Source of all values: a machine-learned model estimating the named method's output, not calculations or measurements. Some random noise has been added.

Going by ML-estimated HSE06, the pair stabilization energy (energy saved by combining two neutral defects into a neutral complex) for one Sc atom in place of a host Si atom and H occupying one O site in adjacent positions in the α-quartz SiO2 lattice should be about 2.4 eV.
The pair stabilization energy (energy saved by combining two neutral defects into a neutral complex) that ML-estimated HSE06 assigns to polar orthorhombic HfO2 containing As substituting for O and one Ni atom in an interstitial position as nearest neighbours is 4.34 eV.
Result for the Fe_i defect next to an interstitial Nb atom in SiGe, ordered as zinc blende (the real alloy is random), ML-estimated HSE06 level, neutral-state binding energy: 1.5 eV.
Using ML-estimated r2SCAN, we find that the best-site segregation energy for an interface between CaGe2 (CaSi2 type) and Si(111) containing a substitutional Ga atom (remark: an idealized interface) is -0.4 eV.
Evaluating the defect-defect binding energy for the Pd_i defect in the first coordination shell of Fe at a site normally held by Al in LaAlO3 (R-3c) (remark: all defects neutral) with ML-estimated HSE06 gives 0.8 eV.
If you need the cluster binding energy (isolated neutral vacancy and dopants minus the neutral cluster) for a dopant-vacancy complex of composition Be3PV in germanium, ML-estimated HSE06 gives 3.4 eV.
When a complex of the N interstitial and the B interstitial at nearest-neighbour separation in anatase TiO2 is treated with ML-estimated HSE06, the neutral binding energy (referenced to the two isolated neutral defects, positive if pairing is favoured) is 3.8 eV.
If ML-estimated r2SCAN+rVV10 is used for Sb(0001) in contact with MnP-type NiSi(011) across an interface containing 4.0e14 atoms/cm² of N (remark: this method has passed no lab check, and failed one on pairs that react), the resulting impurity-modified work of separation is about 1.1 J/m2.
What does ML-estimated HSE06 give for the binding energy (cost of moving the two defects far apart, all species neutral) of the 1NN complex of Li on the In sublattice with F occupying one As site in InGaAs2 (P-4m2)? 1.91 eV.
With ML-estimated r2SCAN+rVV10, the relaxed work of adhesion for CoAl(110) bonded to Ta-ended TaN(10-11) (tungsten carbide structure) with 4.4 atoms of N per square nanometre in between (remark: this method has passed no lab check, and failed one on pairs that react) is 3.0 J/m2.
Question: For a single Ta interstitial added to a monovacancy with four Ga substituted in its first shell in Si (Fd-3m) (remark: all defects neutral), what is the incremental interstitial binding energy in ML-estimated HSE06? Answer: about 2.2 eV.
The short answer is that the ML-estimated HSE06 association energy (energy released on pairing, with all species neutral) for Te at a site normally held by As immediately neighbouring a single Ag interstitial in In0.5Ga0.5As, with In and Ga in alternate (001) planes (the real alloy is mostly random) is 0.3 eV.
